ML-r2SCAN meta-GGA predicts that K2U3V2O15 [I41/amd] has an atomization energy per atom of 6.2 eV per atom. ML-HSE06 hybrid DFT gives Sc7UAl8Zn8Te24 [No. 21] a predicted smallest direct band-gap energy E_g,dir of 1.0 eV.